Rough figures, taken from calculations and perturbed at random

α-quartz SiO₂ (space group P3₂21, No. 154), diffusion of interstitial Ga, singly positive by approximate DFT-HSE06 → migration barrier (along [0 0 1]) 0.53 eV
rhombohedral YOF (space group R3̄m, No. 166), diffusion of interstitial Ni, doubly positive, unpaired electrons: 2 by approximate DFT-r2SCAN (remark: In r2SCAN the search met a form with two or more host atoms on other elements' sites, 2.5 eV under the path's top) → migration barrier (within the (0 0 1) plane) 2.79 eV
Rh, diffusion of interstitial N by approximate DFT-r2SCAN → migration barrier (in all three dimensions) 1.24 eV
ZnSe, vacancy-mediated Cd diffusion on the Zn sublattice, doubly negative by approximate DFT-HSE06 → migration barrier (in all three dimensions) 1.7 eV
rock-salt TaC (space group Fm3̄m, No. 225), vacancy-mediated Si diffusion on the Ta sublattice by approximate DFT-r2SCAN (remark: The lowest form has the vacancy as far from the guest as the definition allows, so they may repel, and be kept together only by the definition) → migration barrier (in all three dimensions) 4.2 eV